# Predictions of a model fitted to DFT (not calculations)

SnIn₃Li₃O₈ (R3̄m) / ML-r2SCAN / E(VB) − E(VB−1): 0.000 eV
Ge₁₂H₁₄Br₂O₄ (C2/c) / ML-r2SCAN+rVV10 / E(VB) − E(VB−1): 0.013 eV